Values estimated by a neural network for known or invented materials.

[ML-r2SCAN+rVV10] SrPtS (P6₃/mmc): real relative permittivity (n² − k²) at 633 nm = 8
[ML-r²SCAN] Li₃Zr₂ScGa₂N₂ (P4/mmm): real relative permittivity (n² − k²) at 633 nm = 6
[ML-r²SCAN] Ba₃Ir₄Y₂ (C2/m): real relative permittivity (n² − k²) at 633 nm = 5
[ML-r²SCAN] GaYPZn (Amm2): real relative permittivity (n² − k²) at 633 nm = 7
[ML-r²SCAN] BaCa₂LaCo (P4/mmm): real relative permittivity (n² − k²) at 633 nm = -3
[ML-r2SCAN+rVV10] Ba9Ra27Ge3Sb9N8 (Pmm2): real relative permittivity (n² − k²) at 633 nm = 9
[ML-r²SCAN] CaYP₄Pt₆ (Cmmm): real relative permittivity (n² − k²) at 633 nm = 2
[ML-r2SCAN+rVV10] Nb₂TeS₃O₂ (P-62m): real relative permittivity (n² − k²) at 633 nm = 7
[ML-r²SCAN] CaRuIn₅ (P4/mmm): real relative permittivity (n² − k²) at 633 nm = -3
[ML-r2SCAN+rVV10] BaSrCuSe3 (Cmcm): real relative permittivity (n² − k²) at 633 nm = 3
[ML-r²SCAN] ScAuAs (I-43m): real relative permittivity (n² − k²) at 633 nm = 10
[ML-r²SCAN] YSiGa₃ (I-4m2): real relative permittivity (n² − k²) at 633 nm = -9